Zn3In2S7 (space group No. 36) / ML-r2SCAN+U and HSE06 / C33 95 GPa